the Cr$_{3}$Si–α-Ga$_{2}$O$_{3}$ (0001) interface was studied in ML-r2SCAN with HSE06 band edges (remark: this method failed a lab check), where its n-type Schottky barrier height equals 0.58 eV.
Within ML-r2SCAN+rVV10, La$_{3}$BiN (space group P6$_{3}$/mmc, #194) is found to have a compression modulus of 60 GPa.
K<sub>2</sub>RbBSe<sub>3</sub> (space group Pmmn, orthorhombic) was studied in ML-r2SCAN+rVV10, where its electron effective mass equals 1.35 m_e.
Y$_{9}$GaAg$_{3}$Sn$_{17}$ (space group P4/mmm, #123) was studied in ML-r2SCAN, where its E$_{f}$ equals -0.55 eV/atom.